# Surrogate-model predictions for materials that may not exist (not calculations)

At the ML-r²SCAN+rVV10 level, 1L-MoSi2N4 supported on Sb(01-12) shows a W_ad (unrelaxed) of 0.3 J m⁻².
According to ML-r²SCAN+rVV10, 1L-h-BN supported on Ag(110) has a W_ad (unrelaxed) of 0.4 J m⁻².
At the ML-r²SCAN+rVV10 level, monolayer BiOBr on Cu(100) shows a W_ad (unrelaxed) of 0.5 J m⁻².
At the ML-r²SCAN+rVV10 level, 1L-h-BN supported on Nb(110) shows a W_ad (unrelaxed) of 1.0 J m⁻².
At the ML-r²SCAN+rVV10 level, 1L-PtS2 supported on TiC(100) shows a W_ad (unrelaxed) of 0.7 J m⁻².
According to ML-r²SCAN+rVV10, monolayer α-In2Se3 (octahedral In down) on Al(110) has a W_ad (unrelaxed) of 1.7 J m⁻².
At the ML-r²SCAN+rVV10 level, monolayer MoTe2 on ZrTe2 shows a W_ad (unrelaxed) of 0.3 J m⁻².
At the ML-r²SCAN+rVV10 level, monolayer TiS3 on Cu(110) shows a W_ad (unrelaxed) of 1.5 J m⁻².
According to ML-r²SCAN+rVV10, monolayer PtTe2 on PdTe2 has a W_ad (unrelaxed) of 0.4 J m⁻².
At the ML-r²SCAN+rVV10 level, 1L-BiOBr supported on TiS2 shows a W_ad (unrelaxed) of 0.2 J m⁻².
At the ML-r²SCAN+rVV10 level, 1L-SnS2 supported on CoSi2(110) shows a W_ad (unrelaxed) of 4.1 J m⁻².
According to ML-r²SCAN+rVV10, 1L-ZrS3 supported on Ir(111) has a W_ad (unrelaxed) of 2.0 J m⁻².
According to ML-r²SCAN+rVV10, 1L-BiOI supported on Cd(10-10) has a W_ad (unrelaxed) of 0.3 J m⁻².
At the ML-r²SCAN+rVV10 level, 1L-WS2 supported on Rh(100) shows a W_ad (unrelaxed) of 1.7 J m⁻².
At the ML-r²SCAN+rVV10 level, monolayer MoTe2 on Hf(0001) shows a W_ad (unrelaxed) of 1.6 J m⁻².
At the ML-r²SCAN+rVV10 level, monolayer α-In2Se3 (octahedral In down) on Sc(10-10) shows a W_ad (unrelaxed) of 6.6 J m⁻².
According to ML-r²SCAN+rVV10, 1L-GaS supported on Ta2Se has a W_ad (unrelaxed) of 0.3 J m⁻².
According to ML-r²SCAN+rVV10, 1L-SnSe supported on TiSe2 has a W_ad (unrelaxed) of 0.4 J m⁻².
According to ML-r²SCAN+rVV10, 1L-arsenene supported on Ag(100) has a W_ad (unrelaxed) of 0.8 J m⁻².
At the ML-r²SCAN+rVV10 level, 1L-GaSe supported on Au(110) shows a W_ad (unrelaxed) of 0.6 J m⁻².
At the ML-r²SCAN+rVV10 level, 1L-SnO supported on CuZn(110) shows a W_ad (unrelaxed) of 0.9 J m⁻².
At the ML-r²SCAN+rVV10 level, monolayer ZrS3 on Bi(01-12) shows a W_ad (unrelaxed) of 0.3 J m⁻².
At the ML-r²SCAN+rVV10 level, monolayer SnSe2 on Ta(110) shows a W_ad (unrelaxed) of 6.9 J m⁻².
According to ML-r²SCAN+rVV10, 1L-Bi2Te3 supported on Rh(111) has a W_ad (unrelaxed) of 1.9 J m⁻².
At the ML-r²SCAN+rVV10 level, monolayer MoSSe (Se side down) on Au(111) shows a W_ad (unrelaxed) of 0.6 J m⁻².
At the ML-r²SCAN+rVV10 level, monolayer h-BN on Cd(0001) shows a W_ad (unrelaxed) of 0.3 J m⁻².
At the ML-r²SCAN+rVV10 level, 1L-α-In2Se3 (octahedral In down) supported on Pd(111) shows a W_ad (unrelaxed) of 1.6 J m⁻².
At the ML-r²SCAN+rVV10 level, 1L-SnO supported on Ta(110) shows a W_ad (unrelaxed) of 1.7 J m⁻².
According to ML-r²SCAN+rVV10, monolayer SnSe on Nb2CS2 has a W_ad (unrelaxed) of 0.4 J m⁻².
At the ML-r²SCAN+rVV10 level, 1L-BiOI supported on Au(110) shows a W_ad (unrelaxed) of 0.5 J m⁻².
According to ML-r²SCAN+rVV10, 1L-h-BN supported on NbS2 has a W_ad (unrelaxed) of 0.3 J m⁻².
According to ML-r²SCAN+rVV10, 1L-ZrS2 supported on VSe2 has a W_ad (unrelaxed) of 0.3 J m⁻².